# A fitted model's guesses for materials that may not exist (not simulated directly)

HgP2 (P-3m1), (10-11) surface by ML-r2SCAN+D4 → E_vac − EF 4.77 eV
Sc2Ni9Al (P4/mmm), (100) surface by ML-r2SCAN → E_vac − EF 4.28 eV
Mg3ZnGa(1-31) slab (P1, #1) by ML-RPBE → E_vac − EF 3.69 eV
AuP3(010) slab (Pmmn, #59) by ML-r2SCAN → E_vac − EF 4.93 eV